# Surrogate-model predictions for materials that may not exist

[ML-r2SCAN+U] Ni2KP3O10 (P2_1/m), at a temperature of 300 K: lattice thermal conductivity κl in the c direction = 2.68 W m⁻¹ K⁻¹
[ML-DFT-r2SCAN] AlSi (aluminum silicide) (Cmcm): real part of the dielectric function at 633 nm = 3.2
[ML-DFT-r2SCAN] Au-Ga-Ag compound Au4Ga4Ag (I4/mmm): absorption cross section per unit volume of a small sphere in water from 700 to 1350 nm = 2.35 μm²/μm³
[ML-r2SCAN+rVV10] SeTiV2O10 (Pbcn): estimated hydrostatic deformation potential of the lowest direct gap (dE/d ln V) = -1.60 eV
[ML-DFT-r2SCAN] Ca3HoGaSb4 (P21/m): average volume per atom = 30.1 Å3/atom
[ML-r2SCAN+U] Na2Sn3CrO8 (C2/m): θCW = -2 K
[ML-r2SCAN+rVV10] Cr3Sn2Sb4 (chromium tin antimonide) (C2/m): binding energy per atom relative to free atoms (SOC included) = 3.10 eV/atom
[ML-r2SCAN+U+rVV10] LaMn11CoO21 (C2/m): magnetic energy difference ΔE = E_other − EFM (lowest-energy other order) = -2 meV per magnetic atom
[ML-r2SCAN+rVV10 shifted to the HSE06 gap] PuMg3S2Br6 (C2/m): ideal solar cell efficiency η (thickness L = 0.5 μm, direct absorption) = 22.0 %
[ML-DFT-r2SCAN] Y3ZrN2 (P-3m1): ε2 at 633 nm = 9.5
[ML-DFT-r2SCAN] BaIr4In2Ge4 (barium iridium indium germanide) (I-42m): estimated hydrostatic deformation potential of the lowest direct gap (dE/d ln V) = -0.79 eV
[ML-DFT-r2SCAN] Sr-Zn-Al compound Sr3Zn7Al2 (R-3m): bulk modulus divided by modulus of rigidity = 1.97